Estimates, from a fitted model

# ML-estimated Debye temperature [kelvins]; ML-estimated melting temperature [kelvin]
Ni2LaSnP: 330, 1600
EuPd₁.₇₅Rh₀.₂₅: 200, 1500
PN₂: 830, 1100
CeZr₂: 180, 1400
Ga₃MnSn: 280, 770
BiWO₅: 300, 1200
GeNiPd: 300, 1300
VRuCoAl: 480, 1900